compound & space group & functional & bulk modulus K [GPa] \\
\hline
Ir3Pt2P2 & Pmmm & ML-r²SCAN+rVV10 & 272 \\